{"compound": "BiNbO4(010) with a Li2PdO2(011) overlayer", "method": "ML-r2SCAN+rVV10 with HSE06 band edges", "valence-band offset (Li2PdO2 minus BiNbO4) [eV]": 1.04}